# Neural-network predictions for materials that may not exist (not first-principles results)

ML-r2SCAN with HSE06 band edges run on PdAs2 on 4H-SiC(0001) (remark: this method failed a lab check) finished: Schottky barrier Φ_n = 1.20 eV
ML-r2SCAN with HSE06 band edges run on Ge (001) with a PdGa5 overlayer (remark: this method failed a lab check) finished: Schottky barrier Φ_n = 0.65 eV
ML-r2SCAN with HSE06 band edges run on GaP (001) with a HfCo2 overlayer (remark: this method failed a lab check) finished: Schottky barrier Φ_n = 1.04 eV
ML-r2SCAN with HSE06 band edges run on Mg2La on H-terminated diamond(110) (remark: this method failed a lab check) finished: Schottky barrier Φ_n = 4.50 eV
ML-r2SCAN with HSE06 band edges run on SiGe (001) with a TaAl3 overlayer (remark: this method failed a lab check) finished: Schottky barrier Φ_n = 0.55 eV
ML-r2SCAN with HSE06 band edges run on Si (111) with a V2C overlayer, with La segregation (remark: this method failed a lab check) finished: Schottky barrier Φ_n = 0.29 eV
ML-r2SCAN with HSE06 band edges run on F-terminated diamond (001) with a GdB2 overlayer (remark: this method failed a lab check; 4f levels left out) finished: Schottky barrier Φ_n = 0.73 eV
ML-r2SCAN with HSE06 band edges run on GaAs (001) with a ZrRh3 overlayer (remark: this method failed a lab check) finished: Schottky barrier Φ_n = 0.57 eV
ML-r2SCAN with HSE06 band edges run on c-BN (110) with a Ti4P3 overlayer (remark: this method failed a lab check) finished: Schottky barrier Φ_n = 3.20 eV
ML-r2SCAN with HSE06 band edges run on 4H-SiC (0001) with a CaBi2 overlayer (remark: this method failed a lab check) finished: Schottky barrier Φ_n = 1.33 eV
ML-r2SCAN with HSE06 band edges run on AlP (001) with a Ti3Sb overlayer (remark: this method failed a lab check) finished: Schottky barrier Φ_n = 0.49 eV
ML-r2SCAN with HSE06 band edges run on VNi2 on diamond(001) (remark: this method failed a lab check) finished: Schottky barrier Φ_n = 4.07 eV